* MgSrAsF [#129], substitutional S impurity at the F site, under the most favorable growth conditions for the defect: ML-r2SCAN with HSE06 band edges (remark: further charges may be stable) formation energy with Fermi level at valence band top (charge 0) 2.70 eV
* Cu₂Zn₇Ti₃Sc₃ [#1]: ML-r2SCAN universal anisotropy index 0.92